Estimates from a network trained on simulations for materials that may not exist (not simulated directly)

Calculations on S_i diffusion in Ga4Se3S in P2_1/m (path: the easiest) with ML-HSE06 on a learned potential's paths yield a migration barrier of 0.75 eV. Calculations on Sn migration by the vacancy mechanism in FeSn2 in P6222 (path: the easiest) with ML-r2SCAN on a learned potential's paths yield a migration barrier of 0.36 eV.